Estimated by a model fitted to DFT

Q: What does ML-predicted HSE06 give for Sb on Si's site next to interstitial Li in diamond cubic Si in Fd-3m?
A: The energy gain upon Sb_Si(+1) + Li_i(+1) → Sb_Si–Li_i(+2) is -0.4 eV.

Q: What does ML-predicted HSE06 give for a complex of substitutional carbon on the nitrogen sublattice and zirconium replacing a silicon atom in β-Si3N4?
A: The energy released by the reaction C_N(-1) + Zr_Si(-1) → C_N–Zr_Si(-2) is -1.01 eV.